Estimates for ideal, clean interfaces

| Formula | Theory | Remark | Result |
|---|---|---|---|
| ScPt3(100) (Pm-3m)/KCl(100) (Fm-3m) interface | ML-r2SCAN+rVV10 | this method failed a lab check: work of separation | work of separation per unit area 0.49 J/m² |
| Fm-3m ThN(100) on R-3c CaCO3(10-14) | ML-r2SCAN+rVV10 | this method failed a lab check: work of separation | work of separation per unit area 1.02 J/m² |
| Cu2MgSiSe4(010) (Pmn21)/Ag2BaGeS4(100) (I-42m) interface | ML-r2SCAN+rVV10 | - | work of separation per unit area 0.47 J/m² |
| I4/mmm MoSi2(110) on Fm-3m HfN(100) | ML-r2SCAN+rVV10 | - | work of separation per unit area 2.62 J/m² |
| NbSe2(0001) (P63/mmc)/MgO(100) (Fm-3m) interface | ML-r2SCAN+rVV10 | this method failed a lab check: work of separation | work of separation per unit area 0.57 J/m² |
| Pnma IrGe(001) on Fddd Ag2SO4(111) | ML-r2SCAN+rVV10 | this method failed a lab check: work of separation | work of separation per unit area 1.43 J/m² |
| Ir2Si(100) (Pnma)/Ru2Si(001) (Pnma) interface | ML-r2SCAN+rVV10 | - | work of separation per unit area 4.49 J/m² |
| CoSn2(101) (I4/mcm)/Ti(10-10) (P63/mmc) interface | ML-r2SCAN+rVV10 | - | work of separation per unit area 3.26 J/m² |
| I4/mmm Ca2ZnN2(001) on Fd-3m Ca2Ta2O7(100) | ML-r2SCAN+rVV10 | - | work of separation per unit area 1.59 J/m² |
| PdTe(10-10) (P63/mmc)/Hf(0001) (P63/mmc) interface | ML-r2SCAN+rVV10 | - | work of separation per unit area 3.18 J/m² |
| Nb(110) (Im-3m)/NdPO4(001) (P21/c) interface | ML-r2SCAN+rVV10 | this method failed a lab check: work of separation | work of separation per unit area 1.57 J/m² |
| Fm-3m Cu(111) on I4/mmm Na4OI2(001) | ML-r2SCAN+rVV10 | this method failed a lab check: work of separation | work of separation per unit area 0.44 J/m² |
| Ta5Si3(110) (I4/mcm)/Ir3Ge7(110) (Im-3m) interface | ML-r2SCAN+rVV10 | - | work of separation per unit area 3.79 J/m² |
| RhSi(110) (P213)/Ta(110) (Im-3m) interface | ML-r2SCAN+rVV10 | - | work of separation per unit area 4.35 J/m² |
| Ba(110) on a KTaO3(110) (cubic perovskite type) substrate | ML-r2SCAN+rVV10 | this method failed a lab check: a work of adhesion's change between two substrates | interface separation energy 1.25 J/m² |
| P6/mmm VB2(10-12) on Fd-3m Si(110) | ML-r2SCAN+rVV10 | this method failed a lab check: work of separation | work of separation per unit area 3.16 J/m² |
| Fm-3m LaH2(110) on Fm-3m Ag(110) | ML-r2SCAN+rVV10 | - | work of separation per unit area 1.69 J/m² |
| Pm-3m FeRh(100) on Pm-3m YPt3(100) | ML-r2SCAN+rVV10 | - | work of separation per unit area 6.29 J/m² |
| Mg(0001) on a ZrSi(111) (FeB type) substrate | ML-r2SCAN+rVV10 | this method has passed no lab check, and failed one on pairs that react | interface separation energy 1.82 J/m² |
| Cu2CdGeS4(010) (Pmn21)/Ag3AsS4(010) (Pmn21) interface | ML-r2SCAN+rVV10 | - | work of separation per unit area 0.7 J/m² |
| I41/amd ZrSiO4(110) on R-3m SrZrN2(10-14) | ML-r2SCAN+rVV10 | - | work of separation per unit area 0.98 J/m² |
| Tc(0001) (P63/mmc)/ZnF2(101) (P42/mnm) interface | ML-r2SCAN+rVV10 | this method failed a lab check: work of separation | work of separation per unit area 1.29 J/m² |
| Y(0001) on a GaN(10−10) (wurtzite type) substrate | ML-r2SCAN+rVV10 | this method failed its lab check | interface separation energy 2.92 J/m² |
| LaRu2(110) (Fd-3m)/SrN2O6(110) (Pa-3) interface | ML-r2SCAN+rVV10 | this method failed a lab check: work of separation | work of separation per unit area 2.45 J/m² |